Rough figures, taken from calculations and perturbed at random.

Going by approximate r2SCAN+rVV10 with HSE06 band edges, the hole barrier for I4/mmm TiAl3(112) on R3c LiNbO3(11-20) (remark: this method failed a lab check: a barrier's change between two metals on one substrate) should be about 4.63 eV.
In this work, the hole barrier for RuSi (110) with an Ir2P (110) overlayer (remark: this method failed a lab check: a barrier's change between two metals on one substrate) at the approximate r2SCAN+rVV10 with HSE06 band edges level is about 0.34 eV.
For the hole barrier of Au2Ga on AlAs(110) (remark: this method failed its lab check), approximate r2SCAN with HSE06 band edges yields about 0.0 eV.
For reference, the approximate r2SCAN with HSE06 band edges hole barrier for the HfRh3/diamond (100) metal-semiconductor junction (remark: this method failed its lab check) is about 0.95 eV.
For V3Rh on Si(111) (remark: this method failed its lab check), we find the approximate r2SCAN with HSE06 band edges hole barrier to be about 0.12 eV.
For the IrSn/ZnO (0001) metal-semiconductor junction (remark: this method failed its lab check), the hole barrier expected from approximate r2SCAN with HSE06 band edges is about 2.46 eV.
The hole barrier that approximate r2SCAN+rVV10 with HSE06 band edges assigns to monoclinic BiVO4 (110) with a PtCoO2 (0001) overlayer (remark: this method failed a lab check: a barrier's change between two metals on one substrate) is about 2.6 eV.
Question: For I4/mcm CoSn2(110) on Fdd2 PtF4(010) (remark: this method failed a lab check: a barrier's change between two metals on one substrate), what is the hole barrier in approximate r2SCAN+rVV10 with HSE06 band edges? Answer: 1.37 eV.
